Approximate values from a learned model for materials that may not exist (not calculations):

With ML-r²SCAN, we obtain for MgZn5 (space group P6/mmm, no. 191) a spectral position of the reflectivity minimum of 641 nm.
With ML-r²SCAN, we obtain for Rh2(SeO3)3 (space group P63/m, no. 176) (at T = 300 K) a CV of 2.14 MJ/(m³ K).
Calculations on TlCrW2O8 (space group Pnma) with ML-r2SCAN+U shifted to the HSE06 gap yield a long-wavelength index of refraction of 2.12.
With ML-r2SCAN shifted to the HSE06 gap, we obtain for MnSc2Te3S (space group P1) a direct-transition absorption onset at α = 1 × 10⁴ cm⁻¹ of 1.50 eV.
Calculations on a-MoSiNH (atomic ratio Mo:Si:N:H = 8:54:16:22, density 2.569 g/cm³) with ML-r2SCAN+rVV10 (remark: a learned potential made the glass) yield an average bond length of 2.078 Å.
With ML-r2SCAN shifted to the HSE06 gap, we obtain for Tl4(TeO3)3 (space group P31, no. 144) a nc(589 nm) of 2.18.
Calculations on Zn8Ni4Pd3Rh (space group P-3m1, no. 164) with ML-r²SCAN yield a Fermi-surface rms average of vF of 6.28 ×10⁵ m/s.
Calculations on K2Zr4Ga4OsO15 (space group P-1) (at 300 K) with ML-r²SCAN yield a median relaxation time τ of the heat carriers of 7.7 ps.
Calculations on Na15Ti10Ni5Se12S18 (space group R3m, no. 160) with ML-r²SCAN yield a spin polarization of the density of states at the Fermi level of -89 %.
With ML-r2SCAN and r2SCAN+rVV10, we obtain for Ba2Sr2As2O (space group C2/m, no. 12) an ionic part of the relative permittivity of 17.0.
Calculations on Fe3O(VO4)3 (space group P21/m, no. 11) with ML-r2SCAN+U yield a ρ of 3.78 g/cc.
With ML-r²SCAN, we obtain for ScW2B4 (space group Immm) a R(550 nm) of 52.2 %.
With ML-r2SCAN+rVV10, we obtain for Na2Zn3Sn2Ge2SeS11 (space group P222) a formation energy with SOC of -0.76 eV per atom.
Calculations on YSb2O4Br (space group P-3m1) (at 300 K) with ML-r²SCAN yield a lattice heat diffusivity of 2.92 mm²/s.
With ML-r²SCAN, we obtain for Sc2CuFe5Ru2 (space group P4/mbm, no. 127) a θ_Debye of 376 K.
Calculations on C3H4P4Cu2O7 (space group I4/mmm) with ML-r2SCAN+rVV10 shifted to the HSE06 gap yield a predicted absorption edge offset above Eg of 0.215 eV.